These calculated values have been blurred a little, so none is exact

| formula | symmetry | system | functional | remark | result |
|---|---|---|---|---|---|
| monoclinic HfO2 | - | Zr replacing Hf adjacent to Ba replacing Hf | approximate hybrid DFT (HSE06) | the host may rearrange around Ba_Hf–Zr_Hf(0); the host may rearrange around Ba_Hf(0) | E_b (neutral pair from neutral constituents, > 0 is attractive) 0.24 eV |
| monoclinic ZrO2 | P21/c | Ge on Zr's site next to La on Zr's site | approximate hybrid DFT (HSE06) | - | (0/-1) defect level above the top of the valence band 1 eV |
| diamond cubic Si | Fd-3m | Te on Si's site next to interstitial C | approximate hybrid DFT (HSE06) | the host may rearrange around Te_Si–C_i(+1); the host may rearrange around Te_Si–C_i(0) | (+1/0) defect level above the top of the valence band 0.57 eV |
| h-BN | P6_3/mmc | B vacancy adjacent to Mg replacing B | approximate hybrid DFT (HSE06) | Mg_B–v_B(-1) has rearranged away from the named sites; Mg_B–v_B can rearrange into a lower defect; v_B can rearrange into a lower defect | E_b (Mg_B[0] + V_B[-1] → (Mg_B–V_B)[-1], > 0 is attractive) 2.78 eV |
| wurtzite AlN | - | migration of the In interstitial, charge state +3 | approximate DFT (r2SCAN) | r2SCAN's barrier changed by +0.38 eV from the smaller supercell to the larger, so it may not be converged in the cell's size; In r2SCAN a form with the displaced host atom further from the guest, or the host further rearranged, lies up to 0.3 eV below the lowest compact form | migration barrier within the (0 0 1) plane 1.64 eV |
| zinc-blende InP | - | migration of the Sn_In–V_In pair, charge state -2 | approximate DFT (r2SCAN) | - | migration barrier in all three dimensions 1.68 eV |
| bixbyite Y2O3 | - | Si replacing Y adjacent to Al replacing Y | approximate hybrid DFT (HSE06) | some electrons of Al_Y–Si_Y(-2) may be the host's own | (-1/-2) defect level above the top of the valence band 5.34 eV |
| 3C-SiC | F-43m | C on Si's site next to N on C's site | approximate hybrid DFT (HSE06) | - | E_b (neutral pair from neutral constituents, > 0 is attractive) 1 eV |